Rough figures, taken from calculations and perturbed at random

| formula | space group | system | method | remark | result |
|---|---|---|---|---|---|
| alpha-quartz SiO2 | P3221 | Hf on Si's site next to interstitial H | approximate HSE06 | - | binding energy (positive if they attract) (Hf_Si(0) + H_i(+1) → Hf_Si–H_i(+1)) 0.66 eV |
| monoclinic indium gallium zinc oxide InGaZnO₄ | #10 | Mg replacing Zn next to N replacing O (Mg_Zn–N_O), ordered alloy | approximate HSE06 | Mg_Zn–N_O(+4) has rearranged away from the named sites; Mg_Zn–N_O(+4) may not be converged | transition level below conduction band (+4/0) 2.16 eV |
| HfZrO4 | Pc | S migration by the interstitial mechanism, ordered ferroelectric, charge -2 | approximate r2SCAN | In r2SCAN a form with the displaced host atom further from the guest, or the host further rearranged, lies up to 0.2 eV below the lowest compact form | migration barrier (within the (0 1 0) plane) 1.29 eV |
| 3C-SiC | F-43m | B on C's site next to B on C's site | approximate HSE06 | - | binding energy (positive if they attract) (Fermi level at the conduction band's bottom) -0.39 eV |
| zircon-type HfSiO₄ | - | Al replacing Si next to N replacing O (Al_Si–N_O) | approximate HSE06 | - | binding energy (positive if they attract) (between neutral defects) 0.78 eV |
| diamond-cubic Ge | Fd-3m | P on Ge's site next to a vacancy of Ge | approximate HSE06 | - | binding energy (positive if they attract) (P_Ge(+1) + v_Ge(-1) → P_Ge–v_Ge(0)) 0.53 eV |
| cubic BN | #216 | Mg replacing B next to Si replacing B (Mg_B–Si_B) | approximate HSE06 | - | binding energy (positive if they attract) (Mg_B(-1) + Si_B(+1) → Mg_B–Si_B(0)) 0.2 eV |
| monoclinic ZrO2 | P21/c | Cl on O's site next to La on Zr's site | approximate HSE06 | - | transition level above valence band (0/-1) 4.77 eV |
| monoclinic HfO₂ | - | Pd interstitial migration, +2 charge state | approximate r2SCAN | - | migration barrier (within the (1 0 0) plane) 3.86 eV |
| alpha-Al₂O₃ | - | N replacing O next to a vacant O site (N_O–Va_O) | approximate HSE06 | - | binding energy (positive if they attract) (between neutral defects) 2.05 eV |
| wurtzite GaN | P63mc | C on N's site next to a vacancy of N | approximate HSE06 | - | transition level above valence band (+2/0) 1.12 eV |
| bixbyite Sc₂O₃ | - | Mg replacing Sc next to Mg replacing Sc (Mg_Sc–Mg_Sc) | approximate HSE06 | - | binding energy (positive if they attract) (Mg_Sc(-1) + Mg_Sc(-1) → Mg_Sc–Mg_Sc(-2)) -0.16 eV |
| anatase TiO₂ | - | N replacing O next to N replacing O (N_O–N_O) | approximate HSE06 | N_O–N_O(+8) has rearranged away from the named sites; N_O–N_O(+8) may not be converged; N_O–N_O(+6) may not be converged; a level of N_O–N_O may be missing | transition level above valence band (+8/+6) 0.86 eV |
| zinc-blende GaAs | F-43m | Be on Ga's site next to Ga on As's site | approximate HSE06 | - | binding energy (positive if they attract) (Be_Ga(-1) + Ga_As(-1) → Be_Ga–Ga_As(-2)) -0.3 eV |